Estimates for ideal, clean interfaces

trigonal TiSe2 (0001) covered by cubic CoSi2 (111)
functional: surrogate r2SCAN+rVV10
work of separation per unit area: 0.5 J/m²

4H-CdBr2 (0001) covered by cubic Ag2O (100)
functional: surrogate r2SCAN+rVV10
work of separation per unit area: 0.43 J/m²

high-temperature BaSiO3 (001) covered by tetragonal SnO2 (101)
functional: surrogate r2SCAN+rVV10
work of separation per unit area: 1.34 J/m²

zinc-blende AgI (110) covered by tetragonal Nb3B2 (100)
functional: surrogate r2SCAN+rVV10
remark: this method failed a lab check: work of separation
work of separation per unit area: 1.66 J/m²

monoclinic TaSe3 (001) covered by cubic LaMg (110)
functional: surrogate r2SCAN+rVV10
work of separation per unit area: 2.02 J/m²

rhombohedral RbLuO2 (0001) covered by face-centered cubic Al (100)
functional: surrogate r2SCAN+rVV10
remark: this method failed a lab check: work of separation
work of separation per unit area: 0.41 J/m²

trigonal TiTe2 (0001) covered by tetragonal NbPd3 (001)
functional: surrogate r2SCAN+rVV10
work of separation per unit area: 1.69 J/m²

CoAl(110) on B-ended HfB2(0001) (aluminium diboride structure)
functional: surrogate r2SCAN+rVV10
remark: this method has passed no lab check, and failed one on pairs that react
interface separation energy: 4.53 J/m²

cubic BP (110) covered by hexagonal TiB2 (10-12)
functional: surrogate r2SCAN+rVV10
remark: this method failed a lab check: work of separation
work of separation per unit area: 2.66 J/m²

cubic HfO2 (111) covered by CaCu5-type ThIr5 (0001)
functional: surrogate r2SCAN+rVV10
remark: this method failed a lab check: work of separation
work of separation per unit area: 1.7 J/m²

B1 MgO (100) covered by orthorhombic CrB (111)
functional: surrogate r2SCAN+rVV10
remark: this method failed a lab check: work of separation
work of separation per unit area: 0.74 J/m²

orthorhombic Ag2GeO3 (001) covered by tetragonal MoSi2 (001)
functional: surrogate r2SCAN+rVV10
remark: this method failed a lab check: work of separation
work of separation per unit area: 2.54 J/m²

F-43m BP(100) on C2/m MgV2O6(10-1)
functional: surrogate r2SCAN+rVV10
work of separation per unit area: 1.59 J/m²

cubic CaS (100) covered by rhombohedral NaBiO3 (0001)
functional: surrogate r2SCAN+rVV10
work of separation per unit area: 0.51 J/m²

cubic KBr (110) covered by cubic Mg2Si (110)
functional: surrogate r2SCAN+rVV10
work of separation per unit area: 0.57 J/m²

P63/mmc Sr(0001) on Im-3m Fe(110)
functional: surrogate r2SCAN+rVV10
work of separation per unit area: 2.25 J/m²

cubic V3Sn (110) covered by tetragonal Nb5Ge3 (110)
functional: surrogate r2SCAN+rVV10
work of separation per unit area: 4.98 J/m²

tetragonal Zr3Te (100) covered by cubic TaIr3 (100)
functional: surrogate r2SCAN+rVV10
work of separation per unit area: 4.52 J/m²

cubic LaRh2 (111) covered by face-centered cubic Pt (100)
functional: surrogate r2SCAN+rVV10
work of separation per unit area: 3.94 J/m²

Fd-3m LaNi2(111) on P63/mmc AuSn(0001)
functional: surrogate r2SCAN+rVV10
work of separation per unit area: 2.74 J/m²

inverse perovskite Ti3AlN (110) covered by bcc Cr (110)
functional: surrogate r2SCAN+rVV10
work of separation per unit area: 3.73 J/m²

hexagonal Zr (0001) covered by hexagonal YGa2 (0001)
functional: surrogate r2SCAN+rVV10
work of separation per unit area: 3.13 J/m²

Mn5Si3-type Ti5Si3 (0001) covered by cubic Ba3SnO (111)
functional: surrogate r2SCAN+rVV10
work of separation per unit area: 2.25 J/m²

cubic YbHg (110) covered by Cu3Au-type VIr3 (111)
functional: surrogate r2SCAN+rVV10
work of separation per unit area: 3.04 J/m²

P6/mmm NbAu2(10-10) on Pm-3m ScPt3(110)
functional: surrogate r2SCAN+rVV10
work of separation per unit area: 4.89 J/m²

F-43m InSb(100) on F-43m YPtSb(100)
functional: surrogate r2SCAN+rVV10
work of separation per unit area: 1.37 J/m²

tetragonal HgCdTe2 (001) [zincblende (100)] covered by tetragonal InGaSb2 (001) [zincblende (100)]
functional: surrogate r2SCAN+rVV10
work of separation per unit area: 0.62 J/m²

A15 Nb3Te (100) covered by C49 ZrSi2 (001)
functional: surrogate r2SCAN+rVV10
work of separation per unit area: 3.38 J/m²

Fm-3m Pd(111) on I4/mcm Zr2Ni(101)
functional: surrogate r2SCAN+rVV10
work of separation per unit area: 4.87 J/m²

γ-Ni (100) covered by cubic TiRu (110)
functional: surrogate r2SCAN+rVV10
work of separation per unit area: 4.86 J/m²

orthorhombic PrScO3 (100) covered by TaN (10-11) (P-62m)
functional: surrogate r2SCAN+rVV10
remark: this method failed a lab check: work of separation
work of separation per unit area: 2.14 J/m²

face-centered cubic Al (100) covered by cubic YPt3 (110)
functional: surrogate r2SCAN+rVV10
work of separation per unit area: 4.62 J/m²